Output of a DFT surrogate for real and hypothetical materials (not calculations):

With ML-r2SCAN, we obtain for Y₈As₃NSe₄ [R3̄m] an optical reflectivity R at 450 nm of 25.5 %.